* LuBa electrode on HfSiO₄: ML-DFT-r2SCAN (remark: a learned potential made the glass; this method failed a lab check) effective work function 3.60 eV